Q: What does ML-r2SCAN meta-GGA give for BiGaMg6 (P4/mnc, No. 128)?
A: The spectral reflectance R(λ) at 450 nm is 76.1 %.

Q: What does ML-r2SCAN meta-GGA give for Pd3Pb2Te2 (R-3m)?
A: The width of the hyperbolic frequency range is 0.000 eV.

Task: estimate the ML-r2SCAN meta-GGA result for Mo2N15Te3Ti19 (Cmcm, No. 63).
Answer: largest sphere-integrated spin magnetisation 0.30 μB

Task: estimate the ML-r2SCAN meta-GGA result for LaO3Rh (Pnma, No. 62) (at 300 K).
Answer: heat-capacity-weighted anharmonic phonon linewidth as a percentage of frequency 1.94

Q: What does ML-r2SCAN meta-GGA give for ScSn (P4/mmm, No. 123)?
A: The C44 is 42.2 GPa.

Task: estimate the ML-r2SCAN meta-GGA result for Al2SnZn (P4/mmm, No. 123).
Answer: transverse contraction ratio 0.413

Q: What does ML-r2SCAN meta-GGA give for Sr2NiAu3Ga4 (P-6m2)?
A: The hydrostatic bulk modulus is 77 GPa.

Q: What does ML-r2SCAN meta-GGA give for Ag6CuTa (P4/mmm, No. 123)?
A: The Pugh ratio (K/G) is 3.27.

Task: estimate the ML-r2SCAN meta-GGA result for Bi2O5Ra2 (P21/m, No. 11).
Answer: Fröhlich coupling constant α for holes 4.9

Task: estimate the ML-r²SCAN+rVV10 result for the Sb2TeSe2(0001) [R3m]/Sm2O2Se(01-11) [P-3m1] interface.
Answer: minimum atom–atom distance between film and substrate 3.23 Å

Q: What does ML-r²SCAN+rVV10 give for KNbS9Sb2Te (P2, No. 3)?
A: The highest long-wavelength LO phonon frequency ω_LO is 425 cm-1.

Task: estimate the ML-r²SCAN+rVV10 shifted to the HSE06 gap result for Ga4SrSe7 (Pc).
Answer: photon energy at which the direct absorption coefficient reaches 10 μm⁻¹ 3.49 eV

Task: estimate the ML-r2SCAN meta-GGA result for CoCr3F4Ga3Rh (P63mc, No. 186).
Answer: best-axis ρλ 26.2 ×10⁻¹⁶ Ω m²

Q: What does ML-r2SCAN meta-GGA give for CTa3Ti (P2/m, No. 10)?
A: The interband part of Im ε(ω) at a photon energy of 2 eV is 19.2.

Task: estimate the ML-r²SCAN, against HSE06's band edges result for Co_{i} in O7Si2Y2 (P21/c, No. 14).
Answer: depth of the defect's deepest level from the nearer band edge 2.77 eV

Task: estimate the ML-r²SCAN shifted to the HSE06 gap result for IrK4Rh3Se8 (R-3m, No. 166).
Answer: predicted absorption threshold measured from the band-gap energy 0.213 eV